Values estimated by a neural network for materials that may not exist (not calculations):

melt-quenched amorphous Ge0.59La0.41O1.31N0.33 | ML-r²SCAN (remark: a learned potential made the glass) | energy of formation per atom: -2.4 eV per atom